* amorphous Sb20As47S33: ML-r2SCAN+rVV10 (remark: a learned potential made the glass) Young's modulus 22.4 GPa
* K0.5Ag0.5Nb0.5Sb0.5O3/Ba0.5Pb0.5SnO3 on PbZrO3(001): an ML model of a dielectric-dependent hybrid + SOC (remark: this method failed a lab check) conduction-band offset (Ba₀.₅Pb₀.₅SnO₃ minus K₀.₅Ag₀.₅Nb₀.₅Sb₀.₅O₃) -0.86 eV
* CaOSeZn(100) surface in Cmc2₁, from the bulk band edges: ML-r2SCAN meta-GGA ionisation energy 5.16 eV
* Co₂FePt₂ in I4/mmm: ML-r2SCAN meta-GGA incompressibility 217 GPa